Machine-learning estimates, not calculations

Task: estimate the ML-HSE06 hybrid DFT result for Fe on Si's site next to P on Si's site in Si2N2O (space group Cmc21).
Answer: pair binding energy for (Fe_Si-P_Si) (q = 0) from Fe_Si (q = -1) + P_Si (q = +1) (positive if bound) 1.02 eV

Task: estimate the surrogate HSE06 hybrid DFT result for Ga replacing Al next to Sn replacing Al in AlN.
Answer: pair binding energy for neutral pair from neutral constituents (positive if bound) 0.01 eV

Q: What does ML-HSE06 hybrid DFT give for Ca on Zn's site next to Ti on Zn's site in zinc-blende ZnSe (space group F-43m)?
A: The pair binding energy for Fermi level in the middle of the gap (positive if bound) is 0.12 eV.

Q: What does ML-estimated HSE06 hybrid DFT give for a N substitutional next to a K interstitial in Ge?
A: The pair binding energy for neutral pair from neutral constituents (positive if bound) is 1.39 eV.

Q: What does estimated HSE06 hybrid DFT give for Ba replacing Al next to W replacing Al in theta-Al2O3 (space group C2/m, No. 12)?
A: The pair binding energy for (Ba_Al-W_Al) (q = 0) from Ba_Al (q = -1) + W_Al (q = +1) (positive if bound) is 0.69 eV.

Task: estimate the ML-predicted HSE06 hybrid DFT result for Si replacing In next to Ti replacing In in monoclinic InGaZnO4 (space group P2/m, No. 10) (an ordered alloy).
Answer: pair binding energy for neutral pair from neutral constituents (positive if bound) -0.11 eV

Q: What does ML-predicted HSE06 hybrid DFT give for N replacing O next to N replacing O in cubic Y2O3 (space group Ia-3, No. 206)?
A: The pair binding energy for (N_O-N_O) (q = 0) from N_O (q = 0) + N_O (q = 0) (positive if bound) is 0.96 eV.

Q: What does surrogate HSE06 hybrid DFT give for W replacing Ga next to W replacing Ga in GaN?
A: The pair binding energy for (W_Ga-W_Ga) (q = +4) from W_Ga (q = +2) + W_Ga (q = +2) (positive if bound) is -1.36 eV.

Task: estimate the ML-predicted HSE06 hybrid DFT result for Ga replacing Ti next to Li replacing Ti in antiferrodistortive SrTiO3.
Answer: pair binding energy for (Ga_Ti-Li_Ti) (q = -2) from Ga_Ti (q = -1) + Li_Ti (q = -1) (positive if bound) 0.13 eV

Q: What does surrogate HSE06 hybrid DFT give for K replacing Ga next to Y replacing Ga in GaAs?
A: The pair binding energy for neutral pair from neutral constituents (positive if bound) is 0.16 eV.

Task: estimate the ML-predicted HSE06 hybrid DFT result for Ba on Hf's site next to interstitial Fe in monoclinic HfO2 (space group P21/c).
Answer: pair binding energy for (Ba_Hf-Fe_i) (q = -2) from Ba_Hf (q = -2) + Fe_i (q = 0) (positive if bound) 0.39 eV

Q: What does ML-predicted HSE06 hybrid DFT give for Ag on Si's site next to a vacancy of Si in beta-Si3N4 (space group P63/m)?
A: The pair binding energy for (Ag_Si-V_Si) (q = 0) from Ag_Si (q = 0) + V_Si (q = 0) (positive if bound) is 2.45 eV.

Task: estimate the ML-estimated HSE06 hybrid DFT result for Br replacing N next to Cd replacing B in c-BN.
Answer: pair binding energy for (Br_N-Cd_B) (q = +2) from Br_N (q = +2) + Cd_B (q = 0) (positive if bound) 0.84 eV

Task: estimate the surrogate HSE06 hybrid DFT result for Se replacing O next to a F interstitial in monoclinic HfZrO4 (space group Pc, No. 7) (an ordered alloy).
Answer: pair binding energy for (Se_O-F_i) (q = -1) from Se_O (q = 0) + F_i (q = -1) (positive if bound) 0.48 eV

Task: estimate the surrogate HSE06 hybrid DFT result for Zn on Si's site next to interstitial Cu in alpha-quartz SiO2 (space group P3221).
Answer: pair binding energy for neutral pair from neutral constituents (positive if bound) 7.43 eV

Task: estimate the estimated HSE06 hybrid DFT result for Li on Ge's site next to P on O's site in α-quartz GeO2 (space group P3121).
Answer: pair binding energy for neutral pair from neutral constituents (positive if bound) 6.31 eV

Task: estimate the estimated HSE06 hybrid DFT result for Ge replacing C next to S replacing C in 4H-SiC.
Answer: pair binding energy for Fermi level in the middle of the gap (positive if bound) -0.06 eV

Q: What does ML-HSE06 hybrid DFT give for Sn replacing Ga next to a Cr interstitial in GaSb?
A: The pair binding energy for Fermi level at the conduction band minimum (positive if bound) is 0.11 eV.

Q: What does surrogate HSE06 hybrid DFT give for a Be substitutional next to a N interstitial in diamond (C)?
A: The pair binding energy for (Be_C-N_i) (q = +2) from Be_C (q = +1) + N_i (q = +1) (positive if bound) is 5.42 eV.

Q: What does ML-HSE06 hybrid DFT give for B replacing Si next to S replacing Si in zinc-blende SiGe (an ordered alloy)?
A: The pair binding energy for (B_Si-S_Si) (q = 0) from B_Si (q = -1) + S_Si (q = +1) (positive if bound) is 0.34 eV.

Q: What does ML-estimated HSE06 hybrid DFT give for Ca replacing In next to Li replacing In in bixbyite In2O3 (space group Ia-3, No. 206)?
A: The pair binding energy for (Ca_In-Li_In) (q = -3) from Ca_In (q = -1) + Li_In (q = -2) (positive if bound) is -0.73 eV.

Q: What does ML-predicted HSE06 hybrid DFT give for Ca on Zr's site next to interstitial N in monoclinic ZrO2 (space group P21/c)?
A: The pair binding energy for neutral pair from neutral constituents (positive if bound) is 3.48 eV.

Q: What does ML-predicted HSE06 hybrid DFT give for Mg replacing Ga next to O replacing P in GaP?
A: The pair binding energy for Fermi level at the valence band maximum (positive if bound) is 1.37 eV.

Task: estimate the ML-HSE06 hybrid DFT result for Cu replacing Zn next to a vanadium interstitial in ZnO.
Answer: pair binding energy for neutral pair from neutral constituents (positive if bound) 1.08 eV